ML estimates for possibly hypothetical materials (not simulated directly)

We ran ML-DFT (r2SCAN) on Bi4V2O11 in P-3m1 and found that its high-frequency dielectric constant is 5.72.

We ran ML-DFT (r2SCAN) on NaZrO3 in R-3 and found that its clamped-ion permittivity ε∞ computed with the r2SCAN functional is 3.39.

We ran ML-hybrid DFT (HSE06) on U3Zn4TeOsPt3O24 in C2/c and found that its high-frequency dielectric constant is 5.51.

We ran ML-HSE06, on the structure from r2SCAN+U on Na1 O9 P2 Ru1 V2 in C2/m and found that its high-frequency dielectric constant is 3.86.

We ran ML-HSE06, on the structure from r2SCAN on Ag1 In1 Sn1 Te4 in I-4 and found that its ε∞ (HSE06) is 9.5.

When CaTaCoReO8 in P-3m1 is calculated with ML-HSE06, on the structure from r2SCAN+U, the high-frequency dielectric constant is 4.21.

When Ba3InTe4Br in I4/mcm is calculated with ML-hybrid DFT (HSE06), the high-frequency dielectric constant is 6.11.

When double perovskite Ba2ZnMoO6 is calculated with ML-PBEsol+U, the high-frequency dielectric constant is 5.49.

When O7 Si2 Sr1 Ti1 in Cmcm is calculated with ML-DFT (r2SCAN), the high-frequency dielectric constant is 3.04.

When Fe1 Ga11 Nb3 O24 in Cm is calculated with ML-DFT (r2SCAN), the high-frequency dielectric constant is 4.61.

When Ca2GeO4 in R-3m is calculated with ML-r2SCAN+U, the high-frequency dielectric constant is 3.23.

When Bi1 Cl2 O4 Rb1 S1 in P212121 is calculated with ML-hybrid DFT (HSE06), the high-frequency dielectric constant is 2.92.

We ran ML-hybrid DFT (HSE06) on Mn1 O5 Sb1 V1 in P21/c and found that its high-frequency dielectric constant is 4.35.

When Li2ZnSiO4 (lithium zinc silicate) in Cc is calculated with ML-hybrid DFT (HSE06), the high-frequency dielectric constant is 2.75.

We ran ML-DFT (r2SCAN) on Pb5Zr2Ti3O15 in Cm and found that its clamped-ion permittivity ε∞ computed with the r2SCAN functional is 6.06.

We ran ML-hybrid DFT (HSE06) on CuBr2 (copper(II) bromide) in C2/m and found that its high-frequency dielectric constant is 4.71.

We ran ML-HSE06, on the structure from r2SCAN+U on Na1 O6 Sn2 Sr1 in C2/c and found that its high-frequency dielectric constant is 3.31.

We ran ML-DFT (r2SCAN) on Gd3 O7 Os1 in Amm2 and found that its clamped-ion permittivity ε∞ computed with the r2SCAN functional is 5.37.

We ran ML-hybrid DFT (HSE06) on FrAgMgF6 in P42nm and found that its high-frequency dielectric constant is 2.75.

We ran ML-DFT (r2SCAN) on Al6 Cs1 H3 O11 in P4/nnc and found that its high-frequency dielectric constant is 2.69.

When K7 O8 Pt4 Tl1 in P4/mmm is calculated with ML-hybrid DFT (HSE06), the high-frequency dielectric constant is 4.19.

When Hf2SiN4 in P21/c is calculated with ML-DFT (r2SCAN), the clamped-ion permittivity ε∞ computed with the r2SCAN functional is 7.46.

When La2 Mg1 S5 Zn1 in Cmc21 is calculated with ML-DFT (r2SCAN), the clamped-ion permittivity ε∞ computed with the r2SCAN functional is 6.62.

We ran ML-DFT (r2SCAN) on LaAsO4 (lanthanum arsenate) in P21/c and found that its high-frequency dielectric constant is 3.59.